Surrogate-model predictions for real and hypothetical materials:

Calculations on a neutral Mg vacancy in Ag2As3MgV3 (P-1) (Mg-rich limit) with ML-r²SCAN yield a formation energy of 1.29 eV.